crystal, symmetry, system, functional, remark, result
Na3RhS3, #160, -, ML-r²SCAN and r²SCAN+rVV10, -, electronic permittivity 6.13
"Al0.125Ga0.875As/In0.8125Ga0.1875As0.125P0.875, pseudomorphic on InP(001)", -, -, ML-HSE06 with spin–orbit coupling, this method failed a lab check, hole barrier from the first layer into the second 0.43 eV
LaO6SbTi, #2, -, ML-HSE06, -, electronic permittivity 3.95
Cl5Cu2Rb2, #46, -, ML-r²SCAN+U+rVV10, -, formation energy -1.37 eV per atom
WRh4Al, F-43m, -, ML-r²SCAN, -, predicted band gap 0.00 eV
(101)-oriented I6OSn4 surface, #12, -, ML-r²SCAN+rVV10, -, surface energy 0.18 J/m²
Co81B15W4 metallic glass, -, -, ML-r²SCAN, a learned potential made the glass, density 9.21 g/cm³
CaMgO4Pt, #154, -, ML-r²SCAN, -, static dielectric constant 10.1
Hf3NdTe6, #12, -, ML-r²SCAN+rVV10, -, bulk modulus 47.3 GPa
Ga7Ni6SbRh3Pb2, P-43m, -, ML-r²SCAN, -, phonon-limited resistivity at 300 K 23.2 μΩ cm
Er2IrMn2Ni, #62, -, ML-r²SCAN, 4f levels left out, predicted band gap 0.00 eV
(01-1)-oriented C2H7GdO8S surface, #2, from the bulk band edges, ML-HSE06, -, ionization energy 8.35 eV
O26W8Zr, #2, -, ML-r²SCAN, -, static dielectric constant 68
Br6K2Se, #128, sulfur incorporated on the bromine sublattice (S(Br)), ML-r²SCAN+rVV10 with HSE06 band edges, further charges may be stable, transition level above valence band (0/-1) 1.22 eV
F25Ga4H7Li20, #146, -, ML-r²SCAN, -, shear modulus 24.9 GPa
film of Ti3Cu4 on Ge (110), -, -, ML-r²SCAN with HSE06 band edges, this method failed a lab check, electron barrier 0.51 eV
BiF15K4Rb6, #5, -, ML-r²SCAN, without LO-TO splitting, highest zone-center phonon 422 cm⁻¹
ClFe4Mg2NdO11Se, #1, "paired Se-on-Cl and Cl-on-Se antisites, charge: 0", ML-r²SCAN, -, energy to exchange two nearby atoms 1.26 eV
TaNi2 on Si(001), -, -, ML-r²SCAN with HSE06 band edges, this method failed a lab check, electron barrier 0.53 eV
Y, #139, Mn at infinite dilution, ML-r²SCAN, -, heat of solution from its element 0.49 eV
Al3ClGe3K4O12, #218, -, ML-r²SCAN, without LO-TO splitting, highest zone-center phonon 965 cm⁻¹
C8H15ClFNO4, #2, -, ML-r²SCAN+rVV10, -, hole mass 14.7 m_e
Li3BS3, Pnma, F on S's site, ML-HSE06, further charges may be stable, transition level above valence band (+1/0) 2.88 eV
"In0.1875Al0.625Ga0.1875N/GaN, pseudomorphic on Al0.5625Ga0.4375N(0001)", -, -, ML-HSE06 with spin–orbit coupling, this method failed a lab check, hole barrier from the first layer into the second -0.22 eV